Surrogate-model predictions

Q: What does surrogate HSE06 give for Y at a site normally held by Hf immediately neighbouring one P atom in place of a host Hf atom in monoclinic HfO2?
A: The binding energy (positive if they attract) (between neutral defects) is 4.37 eV.

Q: What does surrogate HSE06 give for interstitial H beside N substituting for O in litharge-type SnO?
A: The binding energy associated with N_O(-1) + H_i(+1) → N_O–H_i(0) is 1 eV.

Q: What does estimated r2SCAN give for Ni(Si) diffusing via V(Si) with charge 0 in SiC (4H)?
A: The energy barrier for diffusion (excluding formation) is 4.39 eV.

Task: estimate the ML-estimated HSE06 result for substitutional magnesium on the tin sublattice beside calcium at a tin site in rutile SnO2.
Answer: charge-neutral pair binding energy 1.79 eV

Q: What does estimated HSE06 give for Cu on Si's site next to O on Si's site in quartz (SiO2) in P3221?
A: The binding energy (positive if they attract) (between neutral defects) is 2.69 eV.

Q: What does estimated HSE06 give for the Nb_In-N_i complex in CuAu-type InGaAs2 (an ordered alloy)?
A: The fixed-charge binding energy for Nb_In(0) + N_i(+1) → Nb_In–N_i(+1) is 1.17 eV.

Task: estimate the surrogate HSE06 result for P at a site normally held by Ga in the first coordination shell of the Ca-on-Ga substitution in zinc-blende GaAs.
Answer: binding energy when E_F lies at mid-gap 0.8 eV

Q: What does ML-predicted r2SCAN give for the -1 state of Br interstitial in GaP in F-43m (zinc-blende)?
A: The migration energy is 0.98 eV.

Task: estimate the surrogate HSE06 result for Si at a site normally held by Al in the first coordination shell of the Si_Al substitutional defect in alpha-Al2O3.
Answer: pair binding energy (Si_Al(-1) + Si_Al(+1) → Si_Al–Si_Al(0)) 1.1 eV

Task: estimate the surrogate HSE06 result for the 1NN complex of a single B atom replacing Zr with Ga at a site normally held by Hf in HfZrO4 in Pc (an ordered alloy) (remark: shallow levels aren't counted).
Answer: transition level below conduction band (0/-2) 4.18 eV

Task: estimate the surrogate HSE06 result for Sn migration by the interstitial mechanism in AlAs in F-43m (zinc-blende, charge 0).
Answer: hopping barrier for long-range diffusion 1.09 eV

Q: What does estimated HSE06 give for Br in interstitial configuration in the -1 charge state in WS2 (bulk 2H)?
A: The migration barrier is 0.88 eV.

Task: estimate the ML-HSE06 result for a Si interstitial beside an extra, interstitial Mn atom in diamond cubic Si in Fd-3m.
Answer: binding energy of the 0 complex 2.36 eV

Q: What does ML-predicted HSE06 give for the first-neighbour pair formed by In occupying one Si site and Ta on the Hf sublattice in hafnon (HfSiO4) (remark: shallow levels aren't counted)?
A: The transition level above valence band (-2/-3) is 6.86 eV.

Q: What does ML-estimated HSE06 give for the As_N-Y_Al pair in wurtzite AlN in P63mc (remark: shallow levels aren't counted)?
A: The transition level for +4/+3 relative to the VBM is 0.26 eV.

Task: estimate the ML-HSE06 result for the Mg_Ga-Ta_Ga complex in monoclinic Ga2O3.
Answer: neutral binding energy 3.57 eV

Q: What does surrogate HSE06 give for the nearest-neighbour configuration of one Ga atom in place of a host Y atom and F at an interstitial site in cubic Y2O3 in Ia-3 (remark: shallow levels aren't counted)?
A: The -1/-3 thermodynamic level (from VBM) is 5.3 eV.

Task: estimate the ML-HSE06 result for Br migration by the interstitial mechanism in ZrSiO4 in I41/amd (zircon-type, charge +3).
Answer: kinetic barrier to long-range diffusion 1.1 eV

Q: What does ML-HSE06 give for Re on the Zr site paired with an extra, interstitial Ni atom in monoclinic ZrO2 (remark: shallow levels aren't counted)?
A: The transition level above valence band (+3/+2) is 2.53 eV.

Q: What does ML-predicted HSE06 give for C on O's site next to Ge on Si's site in sinoite (Si2N2O)?
A: The energy gain upon C_O(-2) + Ge_Si(0) → C_O–Ge_Si(-2) is 0.67 eV.

Q: What does ML-predicted HSE06 give for Al substituting for Ge next to substitutional Zn on the Ge sublattice in diamond-cubic Ge (remark: shallow levels aren't counted)?
A: The energy of the -2/-3 transition above the valence band top is 0.52 eV.

Task: estimate the estimated HSE06 result for substitutional C on the Si sublattice next to Ca replacing a Si atom in β-Si3N4.
Answer: Fermi-level-dependent binding energy at the valence band's top 1.61 eV

Task: estimate the ML-HSE06 result for the Cu_i-H_i complex in cubic Sc2O3 in Ia-3.
Answer: stabilization energy of the pair in Cu_i(+2) + H_i(+1) → Cu_i–H_i(+3) -0.39 eV

Q: What does ML-HSE06 give for Hf_B + V_B complex in charge state 0 in zinc-blende BAs?
A: The energy barrier for diffusion (excluding formation) is 4.02 eV.